Read every value below as a machine-learned estimate of what the stated method would give, not as a calculation or measurement. Some random noise has been added.

For a film of Pb(111) on ZrO$_2$(-111) (baddeleyite type) with Cl at 2/3 monolayer coverage at the interface (remark: this method failed a lab check: a work of adhesion's change between two substrates), the surrogate r2SCAN+rVV10 separation energy per unit area (after relaxation, impurity kept on the side that minimizes the energy) is about 0.7 J m⁻².
As for Ir(111) on In$_2$O$_3$(0001) (corundum type) with 12.7 O atoms per square nanometre trapped beneath the film (remark: this method failed a lab check: a work of adhesion's change between two substrates), the film-substrate work of separation (including relaxation, with the impurity remaining on the surface where it is more stable) with surrogate r2SCAN+rVV10 comes out at 0.91 J m⁻².
Surrogate r2SCAN+rVV10 relaxed separation work for an overlayer of Cd(0001) on B-terminated aluminium diboride-type AlB$_2$(0001) with 11.0 atoms/nm² of Si at the buried interface (remark: this method has passed no lab check, and failed one on pairs that react): 0.9 J m⁻².
Surrogate r2SCAN+rVV10 predicts the work of separation (relaxed, with the impurity staying on whichever surface gives the lower energy) for the Ti(0001)/rutile-type ZnF$_2$(100) boundary decorated with Mg at a coverage of 0.80 ML (remark: this method has passed no lab check, and failed one on pairs that react) to be 1.9 J m⁻².
Result for AgMg(110) deposited over an amount of H equivalent to 0.58 ML on ilmenite-type ZnTiO$_3$(0001) (remark: not checked against measurements), surrogate r2SCAN level, relaxed adhesion energy (work per area to split the interface, minimized over which surface keeps the impurity): 1.2 J m⁻².
Here the interfacial work of separation (both surfaces relaxed, impurity retained by the one that binds it more strongly) for Ce(111)/rock salt-type ZrC(001) with C at 4.5 atoms per nm² between film and substrate (remark: not checked against measurements) is given by surrogate r2SCAN as about 2.4 J m⁻².
The surrogate r2SCAN functional places the relaxed adhesion energy (work per area to split the interface, minimized over which surface keeps the impurity) for the Cu(001)/sinoite-type Si$_2$N$_2$O(010) interface with H at an areal density of 5.2 nm^-2 (remark: not checked against measurements) at about 0.9 J m⁻².
In the surrogate r2SCAN description of the Ba(110)/β-NaFeO2-type MgSiN$_2$(100) interface with 9.4e14 atoms/cm² of N (remark: not checked against measurements), the interfacial work of separation is 0.6 J m⁻².
The value we adopt for the surrogate r2SCAN relaxed separation work of the Au(001)/caesium chloride-type RuSi(110) junction incorporating 2/3 ML of Si (remark: not checked against measurements) is 2.00 J m⁻².
The surrogate r2SCAN+rVV10 result for the relaxed work of separation (cost per unit area of detaching the film, with the impurity on the more favourable face) of Ga(010) bonded to ZrO$_2$(110) (polar orthorhombic hafnia type) with a sheet density of 1.1e15 B atoms per cm² in between (remark: this method failed a lab check: a work of adhesion's change between two substrates) is 1.5 J m⁻².
The predicted relaxed work of separation for Ag(001) in contact with Si-terminated A15-type V$_3$Si(111) across an interface containing Ti impurities at 2.6e14 cm⁻² (remark: this method has passed no lab check, and failed one on pairs that react), using surrogate r2SCAN+rVV10, is 2.7 J m⁻².
Here the interfacial work of separation for a layer of Ni(111) on a substrate of N-terminated ε-Fe2N-type Ta$_2$N(-12-11) with F at 3.9 atoms per nm² sandwiched between them (remark: this method has passed no lab check, and failed one on pairs that react) is given by surrogate r2SCAN+rVV10 as 1.9 J m⁻².
Here the work of separation for HfO$_2$(001) (baddeleyite type) coated with Ru(0001), with Cl at a dose of 5.1e14 cm^-2 at the boundary (remark: not checked against measurements) is given by surrogate r2SCAN as 0.15 J m⁻².
